## Ta(110) coating on Y₂SiO₅(001)
ML-r2SCAN+rVV10 with HSE06 band edges results
electron barrier: 2.47 eV

## I4/mmm XeF2(101) on Fm-3m CaSe(100)
ML-r2SCAN+rVV10 with HSE06 band edges results
valence offset (film less substrate): -2.30 eV

## 40.7Al₂O₃·51.9SiO₂·7.4Y₂O₃ glass
ML-DFT (r2SCAN) results
remark: a learned potential made the glass
formation energy: -3.11 eV/atom

## (0 1 0) Cs₅Au₅HgBi₄ surface (P2/c)
ML-r2SCAN+rVV10 results
surface energy: 0.30 J/m²